Compound, Space group, System, Theory, Remark, Result
Sr3YRhO6 (strontium yttrium rhodium oxide), R-3c, "strontium–yttrium anti-site defect pair, charge: 0", ML-r²SCAN, -, energy cost of swapping two nearby atoms 1.5 eV
Co2MnGe(100) (Fm-3m)/Zn(0001) (P63/mmc), -, -, ML-r2SCAN+rVV10, this method failed a lab check, ideal work of separation (W_sep) 3.4 J m⁻²
CuS2 on AlN(10-10), -, -, ML-r²SCAN, -, energy per unit interface area 1.5 J m⁻²
PrCuIn intermetallic, P-62m, -, ML-r²SCAN, 4f levels left out, estimated band gap 0.0 eV
Ta2TlV2S5 (tantalum thallium vanadium sulfide), C2/m, (001) facet, ML-RPBE, -, E_ads(H) from RPBE 0.4 eV
NaBiH4 (sodium bismuth hydride), P1, (10-1) facet, ML-r²SCAN, -, ionization potential (IP) 5.3 eV
Sr2Ca4Ir9O3 (strontium calcium iridium oxide), I4mm, -, ML-r²SCAN, -, Drude plasma energy ħΩ_p 3.1 eV
In0.125Ga0.875As0.125Sb0.875/In0.5625Ga0.4375As0.75Sb0.25 heterojunction on a (001) GaSb substrate, -, -, ML-HSE06 with spin–orbit coupling, this method failed a lab check, hole barrier from In0.125Ga0.875As0.125Sb0.875 into In0.5625Ga0.4375As0.75Sb0.25 0.3 eV